Estimates, from a fitted model

# ML-estimated second-order elastic constant C12 [gigapascals]; ML-estimated maximum zone-centre phonon frequency [cm⁻¹]; ML-estimated melting temperature [kelvin]
La0.06Ta0.94As: 111 273 2200
MnInAg2: 78 161 1100
Fe2OsS4: 47.9 407 1300
selenium hexafluoride (Im-3m): 3.03 848 140
CsLiSeO4 (P63): 19.9 947 920
Al0.8Co6.32W0.792Ta0.088: 169 317 1500
Mo3Sb4.09Te2.91 (Im-3m): 65 274 1500
NaZrClO5: 28.9 1034 1000
SrBrCl: 19.2 195 1000
Mo3Sb5.2P1.8: 83 374 1400
CrFe2: 118 336 1600
Ge0.97Si0.03O2: 48.1 966 1400
Be2SiN4: 144 1099 1800
Co0.0148Zn0.7252Fe0.18Mg0.08Al2O4: 170 808 2000
Hg0.5Cd0.5Te: 36.8 151 1100
Na3CrBr3Cl3: 14.2 334 770
TbVS0.6O3.4: 65 915 1800
LiNi: 56 454 990
Tb2Te2O7: 55 742 1600
Na8P4Pt3O20: 46.1 1083 1200
Cr0.64Ni0.36: 120 318 1500
Ti0.6Mn0.4: 49.4 329 1600
LaAs6 (Pm-3m): 29.7 250 1100
Ru0.38Ir0.62: 220 215 2500
AlGe2: 42.8 312 770
Tl5Ni: 34.0 145 550
Mn0.74Fe0.171Mg0.009Ni0.08Al2O4: 169 803 2000
Ru2O3: 220 653 1600
Fe0.81Ni0.19: 129 299 1600
TiSe0.25Ga1.72: 66 315 1400
Si3Pd5: 147 384 1500
Ga1.95Sc0.05O3: 134 765 2000